These calculated values have been blurred a little, so none is exact

| formula | case | method | remark | binding energy (positive if they attract) (Ba_Hf(0) + v_O(+2) → Ba_Hf–v_O(+2)) [eV] |
|---|---|---|---|---|
| baddeleyite-type hafnia | Ba_Hf-Vac_O complex | approximate HSE06 | the host may rearrange around Ba_Hf–v_O(+2); a lower state of Ba_Hf–v_O(+2) may be missing; the host may rearrange around Ba_Hf(0) | 1.45 |